Surrogate-model predictions

a rhombohedral BaSnF₆(101̄0)/tetragonal CaO₂(001) stack was studied in estimated r2SCAN+rVV10, where its work of separation equals 0.37 J/m².